These calculated values have been blurred a little, so none is exact

{"formula": "orthorhombic yttrium(III) fluoride", "case": "interstitial Mg (Mg_i) diffusion, q = +2", "xc": "approximate DFT-r2SCAN", "migration barrier (along [0 1 0]) [eV]": 1.85}